K<sub>2</sub>Cu<sub>2</sub>ZrS<sub>4</sub> (space group C2/m, No. 12), at 300 K by ML-r2SCAN => lattice thermal conductivity 1.8 W/m·K
Sr<sub>2</sub>Mg<sub>2</sub>P<sub>3</sub> (space group C2/m, No. 12), at 300 K by ML-r2SCAN+rVV10 => lattice thermal conductivity 3.6 W/m·K
La<sub>2</sub>GeO<sub>4</sub>Te (space group Pbcm, No. 57), at 300 K by ML-r2SCAN => lattice thermal conductivity 2.3 W/m·K
CaFeGaO4 (space group Imma), at 300 K by ML-r2SCAN+U => lattice thermal conductivity 7 W/m·K
Na<sub>6</sub>TeO<sub>6</sub> (space group R-3, No. 148), at 300 K by ML-r2SCAN => lattice thermal conductivity 3.0 W/m·K
BiCuO<sub>3</sub> (space group P2<sub>1</sub>/c, No. 14), at 300 K by ML-r2SCAN => lattice thermal conductivity 3.0 W/m·K
YMgCrS<sub>4</sub> (space group Imma, No. 74), at 300 K by ML-r2SCAN+rVV10 => lattice thermal conductivity 9 W/m·K
AgGaPbSe<sub>4</sub> (space group I-4, No. 82), at 300 K by ML-r2SCAN+rVV10 => lattice thermal conductivity 1.3 W/m·K
Zr(VO)<sub>2</sub>(PO<sub>4</sub>)<sub>2</sub> (space group P2<sub>1</sub>/c, No. 14), at 300 K by ML-r2SCAN+U => lattice thermal conductivity 5 W/m·K
SiO(SO4) (space group C2/c), at 300 K by ML-r2SCAN => lattice thermal conductivity 8 W/m·K
Sr<sub>2</sub>Sb<sub>2</sub>O<sub>7</sub> (space group Fd-3m, No. 227), at 300 K by ML-r2SCAN => lattice thermal conductivity 9 W/m·K
BaRaAl4Si2S12 (space group P1), for T = 300 K by ML-r2SCAN => lattice thermal conductivity 1.2 W/m·K